WScLaO₆ in P2₁; ML-r2SCAN+rVV10; predicted energy band gap 3.62 eV
Nb(110)/monolayer ZrS₃ junction; ML-r2SCAN+rVV10; ideal work of separation (unrelaxed) 5.96 J/m2
Ni2Ge in Pnma, Ge and Ni on each other's sites, charge: 0; ML-r2SCAN meta-GGA; energy cost of swapping two nearby atoms 2.18 eV
Sr₂BaAs₂ in P-3m1, vacancy on the As sublattice, under the most favorable growth conditions for the defect; ML-r2SCAN+rVV10 with HSE06 band edges (remark: further charges may be stable); defect formation energy with EF halfway between the VBM and CBM 0.65 eV
6H-SiC(0001)–Pt₃Zn interface; ML-r2SCAN with HSE06 band edges (remark: this method failed a lab check); Schottky barrier height for electrons 1.64 eV
V₂Cu₄TePd₃ in P-1; ML-HSE06+D3; formation enthalpy -0.17 eV per atom
GeScInBr₆ in P312; ML-r2SCAN+rVV10; hole eff. mass 1.13 m₀
amorphous (Ta₂O₅)₀.₂₈₉(Al₂O₃)₀.₂₇₃(SiO₂)₀.₄₃₈; ML-HSE06 hybrid DFT (remark: a learned potential made the glass); predicted band gap including tail states 4.90 eV